| Crystal | Symmetry | Case | Method | Result |
|---|---|---|---|---|
| orthorhombic OVN | Cmmm, orthorhombic | (110) surface plane | ML-RPBE | adsorption energy of O by RPBE 2.02 eV |
| monoclinic Tl8HgO4 | C2/m, monoclinic | (101) surface plane | an ML model of the study of adsorption in HSE06 (starting from r2SCAN's structures) | adsorption energy of NH3 by HSE06 -0.45 eV |
| PtSc8 | I4/mmm | (105) surface | ML-DFT-r2SCAN | adsorption energy of H2O by r2SCAN -1.16 eV |
| PdBi3 | P-3m1 | (01-14) surface | an ML model of the study of adsorption in HSE06 (starting from r2SCAN's structures) | adsorption energy of H by HSE06 0.40 eV |